Estimates for ideal, clean interfaces

Calculations on orthorhombic Pd3S(110)/cubic NbC(100) with surrogate r2SCAN+rVV10 yield an ideal work of separation of 2.24 J m⁻². Calculations on monoclinic CuAl(10-1)/orthorhombic CuTe(001) with surrogate r2SCAN+rVV10 yield an ideal work of separation of 0.81 J m⁻². With surrogate r2SCAN+rVV10, we obtain for F-43m BP(100) on P-6m2 GaSe(0001) an ideal work of separation of 0.26 J m⁻². Calculations on Chevrel-phase Mo3Te4(10-11)/rhombohedral Y2C(0001) with surrogate r2SCAN+rVV10 yield an ideal work of separation of 2.31 J m⁻².